| formula | symmetry | system | functional | result |
|---|---|---|---|---|
| SrZr4N6 | Cmcm, no. 63 | temperature: 300 | ML-r²SCAN | isotopically pure average lattice thermal conductivity at room temperature (r2SCAN, BTE) 9.0 W m⁻¹ K⁻¹ |
| Ba6Sc2W3O18 | R-3m, no. 166 | temp. 300 K | ML-r²SCAN | κ_lat without phonon-isotope scattering 3.5 W m⁻¹ K⁻¹ |
| Bi9Ir3Se4S12 | P42/m, no. 84 | - | ML-r2SCAN+rVV10 | isotopically pure average lattice thermal conductivity at room temperature (r2SCAN, BTE) 1.83 W m⁻¹ K⁻¹ |
| ZnAl2P2S | Cmc21, no. 36 | temperature: 300 | ML-r²SCAN | isotopically pure average lattice thermal conductivity at room temperature (r2SCAN, BTE) 21.5 W m⁻¹ K⁻¹ |